Values estimated by a neural network (not calculations).

ML-r2SCAN predicts that Cs4N4O9 [P31] has a shear modulus of 7.0 GPa.

ML-r2SCAN gives the Sr3Fe/amorphous HfO2 interface (remark: a learned potential made the glass) a unrelaxed work of separation of 2.55 J/m².

ML-G0W0 with spin-orbit coupling gives Al2BaO6Te [P4mm, tetragonal] a predicted band gap of 4.70 eV.

ML-r²SCAN+rVV10 gives amorphous In96Si4 oxide (remark: a learned potential made the glass) a formation energy of -1.83 eV/atom.

ML-r²SCAN+rVV10 gives amorphous Si6Se54Te40 (remark: a learned potential made the glass) a formation energy of 0.03 eV/atom.

ML-HSE06 gives an As_Sn center in BiO6SbSn [P-31c, trigonal] (remark: further charges may be stable) a transition level above valence band (+1/0) of 2.86 eV.

ML-r2SCAN predicts that CuF23Ga3In4Si3 [P-1, triclinic] has a hole mass of 8.4 m_e.

ML-r²SCAN+U gives a (11-20) slab of molybdenum trioxide [P63, hexagonal] an ionization potential of 8.44 eV.